Machine-learning estimates, not calculations

surrogate HSE06 predicts that C on Si's site next to Lu on Si's site in diamond cubic Si (Fd-3m) has a fixed-charge binding energy (q = -1) of 1.02 eV.
ML-predicted HSE06 predicts that a nearest-neighbor pair of a F_i interstitial and a C interstitial in beta-Ga2O3 has an energy released by the reaction C_i(+2) + F_i(-1) → C_i–F_i(+1) of 1.59 eV.
ML-predicted HSE06 gives Mg on Ga's site next to interstitial Na in InGaZnO4 (P2/m) (an ordered alloy) a binding energy for all-neutral constituents of 3.07 eV.
surrogate HSE06 predicts that a complex of a vacancy on the O site and a Cl_i interstitial in wurtzite BeO has a charge-conserving binding energy for v_O(0) + Cl_i(+1) → v_O–Cl_i(+1) of 3.46 eV.
ML-predicted HSE06 predicts that La substituting for Al with the Ti-on-Al substitution as its nearest neighbour in wurtzite AlN has a E_B (neutral) of 0.2 eV.
ML-predicted HSE06 predicts that a nearest-neighbor pair of W replacing a Hf atom and Be at a Hf site in Hf0.5Zr0.5O2 in hafnia's polar orthorhombic form, with Hf and Zr in alternate (001) planes has a neutral binding energy of 5.09 eV.
ML-predicted HSE06 predicts that substitutional potassium on the hafnium sublattice paired with yttrium replacing a hafnium atom in monoclinic HfO2 has a binding energy (positive if they attract) (between neutral defects) of 0.99 eV.
estimated HSE06 predicts that a manganese atom occupying a carbon site paired with nitrogen on the carbon site in 4H-SiC has a binding energy (positive if they attract) (Fermi level at the valence band's top) of -0.92 eV.
ML-estimated HSE06 predicts that Li on Al's site next to Si on O's site in α-Al2O3 has a binding energy (positive if they attract) (Fermi level at the valence band's top) of 3.75 eV.
ML-estimated HSE06 gives the Sn-on-In substitution as a nearest neighbour of a single Zr atom replacing In in ZB InP a binding energy (positive if they attract) (Fermi level at the conduction band's bottom) of -0.28 eV.
ML-predicted HSE06 gives the first-neighbour pair formed by the F_i defect and substitutional P on the O site in alpha-quartz SiO2 a complex binding energy for total charge -1 of 0.82 eV.
surrogate HSE06 gives the Br_As-Zr_Ga complex in zinc-blende GaAs (F-43m) a binding energy when E_F lies at the valence band's top of -0.55 eV.